crystal & theory & remark & W$_{sep}$ [J/m²] \\
\hline
orthorhombic Sb$_2$Se$_3$(100)/zinc-blende BeTe(110) junction & ML-r2SCAN+rVV10 & this method failed a lab check & 0.21 \\
cubic TiN(100)/cubic Ge(100) junction, fit 4 & ML-r2SCAN+rVV10 & this method failed a lab check & 1.17 \\
orthorhombic Pd$_3$S(001)/wurtzite-stannite Cu$_2$ZnSiS$_4$(110) junction & ML-r2SCAN+rVV10 & this method failed a lab check & 1.23 \\
orthorhombic VB(111)/cubic Ge(110) junction & ML-r2SCAN+rVV10 & this method failed a lab check & 2.65 \\
orthorhombic ScAlN$_2$(010) [wurtzite (10-10)]/rhombohedral Sb$_2$Te$_2$Se(0001) junction & ML-r2SCAN+rVV10 & this method failed a lab check & 0.63 \\
rock-salt KF(100)/orthorhombic SiSe$_2$(010) junction & ML-r2SCAN+rVV10 & this method failed a lab check & 0.16 \\
α-CdP$_2$(100)/hexagonal Sc$_5$Ge$_3$(10-10) junction & ML-r2SCAN+rVV10 & this method failed a lab check & 2.04 \\
tetragonal La$_2$O$_2$Te(101)/orthorhombic BaGeO$_3$(001) junction & ML-r2SCAN+rVV10 & this method failed a lab check & 0.80 \\
cubic SnF$_3$(111)/rhombohedral Bi$_2$Te$_2$S(0001) junction & ML-r2SCAN+rVV10 & this method failed a lab check & 0.14 \\
tetragonal SnO$_2$(100)/cubic Rb$_2$S(110) junction & ML-r2SCAN+rVV10 & this method failed a lab check & 0.86 \\
tetragonal Ni$_3$P(110)/hexagonal MoSe$_2$(0001) junction & ML-r2SCAN+rVV10 & this method failed a lab check & 0.83 \\
hexagonal TaB$_2$(0001)/hexagonal NaO(0001) junction & ML-r2SCAN+rVV10 & this method failed a lab check & 5.41 \\